Surrogate-model predictions

Calculations on the interface between CuAu (101) and rutile-type OsO2 (101) with ML-estimated r2SCAN+rVV10 (remark: this method has passed no lab check, and failed one on pairs that react) yield a reversible work per unit area to separate the interface into two free surfaces of 1.62 J/m2.